Estimates for ideal, clean interfaces

{"formula": "AuZn (110)/Na4OI2 (001) junction", "xc": "ML-estimated r²SCAN+rVV10", "remark": "this method failed a lab check: work of separation", "work per unit area to separate the interface into two free surfaces [J m-2]": 0.41}
{"formula": "P63/m Nb3Se4(10-10) on Pnma Sb2Se3(100)", "xc": "ML-estimated r²SCAN+rVV10", "remark": "this method failed a lab check: work of separation", "work per unit area to separate the interface into two free surfaces [J m-2]": 0.86}
{"formula": "YF3 (010)/Tm2O2S (01-11) junction", "xc": "ML-estimated r²SCAN+rVV10", "work per unit area to separate the interface into two free surfaces [J m-2]": 0.71}
{"formula": "MgO (100)/SrCeN2 (10-14) junction", "xc": "ML-estimated r²SCAN+rVV10", "work per unit area to separate the interface into two free surfaces [J m-2]": 0.68}
{"formula": "YSi (010)/Hf2Te (001) junction", "xc": "ML-estimated r²SCAN+rVV10", "work per unit area to separate the interface into two free surfaces [J m-2]": 1.33}
{"formula": "Pm-3n V3Sb(100) on Fd-3m LuIr2(100)", "xc": "ML-estimated r²SCAN+rVV10", "work per unit area to separate the interface into two free surfaces [J m-2]": 4.27}
{"formula": "P63/mmc RhTe(10-10) on Fm-3m GeTe(100)", "xc": "ML-estimated r²SCAN+rVV10", "remark": "this method failed a lab check: work of separation", "work per unit area to separate the interface into two free surfaces [J m-2]": 0.35}
{"formula": "C2/m TaSb2(001) on Fm-3m LaH2(111)", "xc": "ML-estimated r²SCAN+rVV10", "work per unit area to separate the interface into two free surfaces [J m-2]": 2.11}
{"formula": "Fm-3m Ir(100) on P63/mmc Ti(0001)", "xc": "ML-estimated r²SCAN+rVV10", "work per unit area to separate the interface into two free surfaces [J m-2]": 7.21}
{"formula": "MgS (100)/Ar (111) junction", "xc": "ML-estimated r²SCAN+rVV10", "work per unit area to separate the interface into two free surfaces [J m-2]": 0.15}
{"formula": "Fm-3m SrSe(100) on Pm-3m KMgF3(100)", "xc": "ML-estimated r²SCAN+rVV10", "work per unit area to separate the interface into two free surfaces [J m-2]": 0.47}
{"formula": "MgGeN2 (010)/AlGaN2 (100) [wurtzite (11-20)] junction", "xc": "ML-estimated r²SCAN+rVV10", "work per unit area to separate the interface into two free surfaces [J m-2]": 4.64}
{"formula": "NdPdBi (110)/BaF2 (110) junction", "xc": "ML-estimated r²SCAN+rVV10", "work per unit area to separate the interface into two free surfaces [J m-2]": 0.7}
{"formula": "Cu (110)/NaBr (100) junction", "xc": "ML-estimated r²SCAN+rVV10", "remark": "this method failed a lab check: work of separation", "work per unit area to separate the interface into two free surfaces [J m-2]": 0.46}
{"formula": "Fm-3m ThN(100) on Fm-3m HfN(100)", "xc": "ML-estimated r²SCAN+rVV10", "work per unit area to separate the interface into two free surfaces [J m-2]": 1.49}
{"formula": "body-centered cubic W (110)/NaBr (100) junction", "xc": "ML-estimated r²SCAN+rVV10", "remark": "this method failed a lab check: work of separation", "work per unit area to separate the interface into two free surfaces [J m-2]": 0.38}